{"formula": "GaAs/In₀.₃₁₂₅Al₀.₆₈₇₅As interface on In₀.₈₇₅Al₀.₁₂₅As(001)", "xc": "ML-HSE06 with spin–orbit coupling", "remark": "this method failed a lab check", "hole barrier from the first layer into the second [eV]": 0.5}
{"formula": "In₀.₅Al₀.₂₅Ga₀.₂₅As/GaAs₀.₅Sb₀.₅ interface on GaP₀.₃₁₂₅Sb₀.₆₈₇₅(001)", "xc": "ML-HSE06 with spin–orbit coupling", "remark": "this method failed a lab check", "hole barrier from the first layer into the second [eV]": -0.5}
{"formula": "Si₀.₀₉₃₇₅Ge₀.₉₀₆₂₅/Si₀.₇₈₁₂₅Ge₀.₂₁₈₇₅ interface on GaAs(110)", "xc": "ML-HSE06 with spin–orbit coupling", "remark": "this method failed a lab check", "hole barrier from the first layer into the second [eV]": 0.4}
{"formula": "In₀.₈₁₂₅Al₀.₁₈₇₅As/In₀.₇₅Al₀.₀₆₂₅Ga₀.₁₈₇₅As₀.₃₇₅Sb₀.₆₂₅ interface on In₀.₆₂₅Ga₀.₃₇₅As₀.₅₆₂₅Sb₀.₄₃₇₅(001)", "xc": "ML-HSE06 with spin–orbit coupling", "remark": "this method failed a lab check", "hole barrier from the first layer into the second [eV]": -0.5}
{"formula": "Al0.0625Ga0.9375As/GaP on GaAs(001)", "xc": "ML-HSE06 with spin–orbit coupling", "remark": "this method failed a lab check", "hole barrier from the first layer into the second [eV]": 0.2}
{"formula": "In₀.₁₈₇₅Ga₀.₈₁₂₅As₀.₀₆₂₅Sb₀.₉₃₇₅/In₀.₁₂₅Ga₀.₈₇₅As₀.₃₁₂₅Sb₀.₆₈₇₅ interface on GaSb(001)", "xc": "ML-HSE06 with spin–orbit coupling", "remark": "this method failed a lab check", "hole barrier from the first layer into the second [eV]": 0.1}
{"formula": "GaAs₀.₈₇₅Sb₀.₁₂₅/Al₀.₃₁₂₅Ga₀.₆₈₇₅As interface on GaAs(001)", "xc": "ML-HSE06 with spin–orbit coupling", "remark": "this method failed a lab check", "hole barrier from the first layer into the second [eV]": 0.4}
{"formula": "In₀.₃₇₅Al₀.₅Ga₀.₁₂₅As/InP interface on InAs(001)", "xc": "ML-HSE06 with spin–orbit coupling", "remark": "this method failed a lab check", "hole barrier from the first layer into the second [eV]": 0.2}
{"formula": "Hg₀.₃₁₂₅Zn₀.₃₁₂₅Cd₀.₃₇₅S₀.₁₈₇₅Se₀.₈₁₂₅/In₀.₁₈₇₅Al₀.₆₈₇₅Ga₀.₁₂₅As interface on GaP(001)", "xc": "ML-HSE06 with spin–orbit coupling", "remark": "this method failed a lab check", "hole barrier from the first layer into the second [eV]": -0.3}
{"formula": "In₀.₃₇₅Ga₀.₆₂₅As₀.₄₃₇₅Sb₀.₅₆₂₅/InAs₀.₇₅Sb₀.₂₅ interface on InAs(001)", "xc": "ML-HSE06 with spin–orbit coupling", "remark": "this method failed a lab check", "hole barrier from the first layer into the second [eV]": 0.1}
{"formula": "In₀.₃₇₅Ga₀.₆₂₅As/MgSe interface on InP(001)", "xc": "ML-HSE06 with spin–orbit coupling", "remark": "this method failed a lab check", "hole barrier from the first layer into the second [eV]": 1.9}
{"formula": "Si₀.₅₃₁₂₅Ge₀.₄₆₈₇₅/GaAs interface on Si(110)", "xc": "ML-HSE06 with spin–orbit coupling", "remark": "this method failed a lab check", "hole barrier from the first layer into the second [eV]": 0.0}